Machine-learned estimates follow: all values approximate what the named method would give, and none is a calculation or measurement. Some random noise has been added.

The ML-predicted HSE06 number for the binding energy (positive if they attract) (between neutral defects) of As on O's site next to Te on O's site in cubic Y2O3 (Ia-3) is 0.5 eV.
For O-site Te complexed with an Al interstitial (Te_O–Al_i) in alpha-Al2O3, the binding energy (positive if they attract) (between neutral defects) expected from ML-predicted HSE06 is 0.1 eV.
Question: For the vacancy-B pair (V(Sn)–B(i)) in rutile tin dioxide, what is the E_b (neutral defects, > 0 is attractive) in ML-predicted HSE06? Answer: 7.26 eV.
If ML-predicted HSE06 is used for a missing indium atom next to tellurium at the oxygen position in cubic In2O3, the resulting pairing energy (positive = bound) for neutral defects is 6.2 eV.
Density functional theory with ML-predicted HSE06 puts the E_bind (neutral defects, positive means attraction) for Se on O's site next to interstitial C in HfO2 (Pca21) at 0.9 eV.
Within the ML-predicted HSE06 approximation, the binding energy (positive if they attract) (between neutral defects) for As on O's site next to C on O's site in ZrSiO4 (I41/amd) takes the value about 1.7 eV.
The ML-predicted HSE06 functional places the neutral-pair binding energy (positive when the pair is more stable than its separate neutral parts) for a defect pair in monolayer WSe$_{2}$ with a single Hf adatom next to C at a site normally held by W at 6.39 eV.
Turning to the C_i–Ru_i center in ceria (ceric oxide), the ML-predicted HSE06 binding energy (positive if they attract) (between neutral defects) amounts to 3.0 eV.
Density functional theory with ML-predicted HSE06 puts the pair binding energy for a vacancy left by a missing Mo atom paired with a single Ni atom replacing Mo at nearest-neighbour distance in monolayer MoSe$_{2}$ (remark: all defects neutral) at about 1.68 eV.
In ML-predicted HSE06, the E_b (neutral defects, positive if bound) associated with Te on O's site next to interstitial Zn in tetragonal SrTiO3 (I4/mcm) is 0.7 eV.
The ML-predicted HSE06 number for the binding energy E_b for neutral pair from neutral constituents (positive = bound) of a Zr–Zn defect pair (Zr(i)–Zn(Zr)) in ZrSiO4 (I4_1/amd, #141) is 9.1 eV.
The binding energy (positive if they attract) (between neutral defects) obtained with ML-predicted HSE06 for the Sn–Sc complex (Sn_{La}–Sc_{La}) in hexagonal La2O3 (P-3m1) is 0.4 eV.
For the complex formed by Se substituting for O and a W interstitial in monoclinic hafnium oxide, we find the ML-predicted HSE06 pairing energy for neutral pair from neutral constituents (positive if bound) to be about -0.02 eV.
The value we adopt for the ML-predicted HSE06 binding energy (positive if they attract) (between neutral defects) of Na at an interstitial site neighboring Bi incorporated on the Te sublattice in zinc-blende CdTe is 1.7 eV.
